Estimates for ideal, clean interfaces

P-6m2 WC(11-20) on Pm-3m VIr3(100); ML-r2SCAN+rVV10; W_sep: 5.6 J/m^2
copper monotelluride (001) grown on gallium (001); ML-r2SCAN+rVV10; W_sep: 0.5 J/m^2
Ga(010) on YAlO3(001) (orthorhombic perovskite structure); ML-r2SCAN+rVV10 (remark: this method failed a lab check: a work of adhesion's change between two substrates); W_sep: 1 J/m^2
silver gallium sulfide (101) grown on cadmium fluoride (111); ML-r2SCAN+rVV10; W_sep: 0.7 J/m^2
titanium disilicide (010) (Fddd) grown on rhodium silicide (111); ML-r2SCAN+rVV10; W_sep: 3.7 J/m^2
CoPt (001) grown on cadmium fluoride (111); ML-r2SCAN+rVV10 (remark: this method failed a lab check: work of separation); W_sep: 1.1 J/m^2
boron phosphide (110) grown on cadmium telluride (100); ML-r2SCAN+rVV10; W_sep: 0.4 J/m^2
P63/mmc Zn(0001) on Pm-3n W(111); ML-r2SCAN+rVV10; W_sep: 3.9 J/m^2
P-3m1 HfTe2(0001) on Pm-3m AuZn(111); ML-r2SCAN+rVV10; W_sep: 0.7 J/m^2
sodium (110) grown on zinc aluminate (110); ML-r2SCAN+rVV10 (remark: this method failed a lab check: work of separation); W_sep: 1.2 J/m^2
CaMg2As2 (0001) grown on gallium phosphide (111)A; ML-r2SCAN+rVV10; W_sep: 1 J/m^2
sodium bifluoride (11-20) grown on SrBi2O4 (100); ML-r2SCAN+rVV10; W_sep: 0.3 J/m^2